Wherever a method is named below, the value is a machine-learned estimate of what it would give, not a calculation or measurement. Some random noise has been added.

The ML-estimated HSE06 neutral binding energy (referenced to the two isolated neutral defects, positive if pairing is favoured) for interstitial H in the first coordination shell of Ti on the Ce sublattice in fluorite CeO2 is 2.3 eV.
The neutral-pair binding energy for a single Ag atom replacing Si as a nearest neighbour of a single Cr interstitial in ZrSiO4, according to ML-estimated HSE06, is 8.0 eV.
The binding energy (cost of moving the two defects far apart, all species neutral) for a defect pair in monoclinic ZrO2 with a single Cl interstitial next to a vacant Zr site, according to ML-estimated HSE06, is 5.3 eV.
For the Sn_W substitutional defect and Zr occupying one W site in adjacent positions in the monolayer WSe2 lattice, the ML-estimated HSE06 neutral binding energy (referenced to the two isolated neutral defects, positive if pairing is favoured) is 1.0 eV.
Checked the ML-estimated HSE06 neutral-pair binding energy (positive when the pair is more stable than its separate neutral parts) for the 1NN complex of Cu on the Mo sublattice with the Ta adatom in monolayer MoSe2 and got 4.39 eV.
The value we adopt for the ML-estimated HSE06 neutral-pair binding energy of the Br-on-O substitution as a nearest neighbour of Te at a site normally held by O in rutile TiO2 is 0.1 eV.
Within the ML-estimated HSE06 approximation, the pairing energy (isolated neutral defects minus neutral pair, positive if bound) for an adsorbed Mn atom in the first coordination shell of the F_S substitutional defect in monolayer MoS2 takes the value about 2.6 eV.
For a pair of adjacent defects in rhombohedral LaAlO3 comprising an extra Mo atom between lattice sites and the F_O substitutional defect, the ML-estimated HSE06 association energy (energy released on pairing, with all species neutral) is 0.6 eV.
The defect binding energy (pair and separate parts all uncharged, positive means bound) that ML-estimated HSE06 assigns to the nearest-neighbour pair of the Ti_i defect and Mn occupying one Sn site in rutile SnO2 is about 4.0 eV.
With exchange and correlation described by ML-estimated HSE06, the binding energy (neutral pair relative to its separate neutral parts, positive if bound) for interstitial Ti adjacent to P on the As sublattice in AlAs (F-43m) is 0.8 eV.
ML-estimated HSE06 | a complex of Ba occupying one Sn site and Ti occupying one Sn site at nearest-neighbour separation in SnO (P4/nmm) | pair binding strength (energy by which the neutral pair lies below its separate neutral constituents) | about 0.14 eV
When one Sb atom in place of a host Zn atom adjacent to the Te-on-Se substitution in zinc-blende ZnSe is treated with ML-estimated HSE06, the neutral complex binding energy is 0.71 eV.
The predicted pair binding energy (neutral charge states, negative if unbound) for ZnS (F-43m) with the Bi-on-S substitution sitting right next to the Hf interstitial, using ML-estimated HSE06, is 3.8 eV.
For the pair binding energy (neutral charge states, negative if unbound) of a pair of adjacent defects in monolayer MoSe2 comprising a single As atom replacing Se and an adsorbed Na atom, ML-estimated HSE06 yields 2.1 eV.
As for the 1NN complex of S at a site normally held by Te with interstitial Na in ZnTe (F-43m), the pair stabilization energy (energy saved by combining two neutral defects into a neutral complex) with ML-estimated HSE06 comes out at 0.4 eV.
